- germanium(II) oxide [No. 29], point defect Al_Ge: ML-r2SCAN+rVV10 with HSE06 band edges (remark: further charges may be stable) (0/-1) acceptor level above the valence band 1.4 eV